Surrogate-model predictions

{"compound": "In2O3", "space_group": "Ia-3", "system": "interstitial Mo diffusion, bixbyite, charge +6", "method": "surrogate HSE06", "long-range migration barrier [eV]": 1.82}
{"compound": "BeO", "system": "Fe_Be with a neighbouring V_Be in charge state -3, wurtzite", "method": "surrogate r2SCAN", "migration barrier [eV]": 2.05}
{"compound": "C", "system": "Lu(C) diffusing via V(C) carrying total charge 0, diamond-cubic", "method": "ML-predicted r2SCAN", "migration barrier [eV]": 9.76}
{"compound": "tetragonal ZrO2", "system": "-4 state of the Ti_Zr–V_Zr complex", "method": "ML-estimated r2SCAN", "migration energy [eV]": 2.94}
{"compound": "MgO", "space_group": "Fm-3m", "system": "interstitial silver diffusion, rock-salt, charge 0", "method": "ML-HSE06", "energy barrier for diffusion (excluding formation) [eV]": 0.34}
{"compound": "BN", "system": "interstitial La atoms, q = +3, hexagonal", "method": "estimated r2SCAN", "migration barrier [eV]": 0.82}
{"compound": "HfSiO4", "space_group": "I41/amd", "system": "Ar migration by the interstitial mechanism, zircon-type, charge 0", "method": "ML-r2SCAN", "hopping barrier for long-range diffusion [eV]": 0.14}
{"compound": "Si", "space_group": "Fd-3m", "system": "H migration by the vacancy mechanism, diamond-cubic, on Si's site, paired with a vacancy of Si, charge -1", "method": "ML-estimated r2SCAN", "migration enthalpy [eV]": 1.86}